Surrogate-model predictions for known or invented materials

[ML-r²SCAN] Ba2CrNi7 (I41md): width of hyperbolic range = 0.00 eV
[ML-r²SCAN] LiHf3Mg3Pd3Pt5 (F-43m): Debye temperature = 221 K
[ML-r2SCAN+rVV10] Sr2Te6Pd6Rh (P6_3) (remark: probably metallic, and in good metals electrons carry most of the heat): minimum lattice thermal conductivity = 0.45 W/(m K)
[ML-r²SCAN] Sr16Al24MoO48Se3 (F-43m): density = 3.5 g/cm³
[ML-r2SCAN+rVV10] FrAs4O6I (P6/mmm): isochoric specific heat at 298 K = 0.32 J/(g K)
[ML-r²SCAN] SrRhAl4Si2 (P4/mmm): reflectance (dip in reflectance) = 47 %
[ML-r²SCAN] La5Rh2Ga (I4/mcm): interband ε2 (2 eV) = 20
[ML-r²SCAN] CuNb2Te4 (Pm): interband ε2 (2 eV) = 9